KNaSi$_{2}$O$_{5}$ (space group R$\bar{3}$, No. 148) by ML-DFT-r2SCAN => electron mass (along c) 0.50 m_e